ML estimates for possibly hypothetical materials (not first-principles results).

| formula | space group | case | functional | surface energy [J/m2] |
|---|---|---|---|---|
| Zr8Hf5 (0001) | R-3m | - | ML-r²SCAN | 1.80 |
| Ca3H4O | P3m1 | (0001) surface | ML-r²SCAN+rVV10 | 0.33 |
| Li2Zn3Ni3MoO13 (001) | P1 | - | ML-r²SCAN | 0.83 |
| Ca4ReN4 (001) | P-1 | - | ML-DFT-LDA | 0.97 |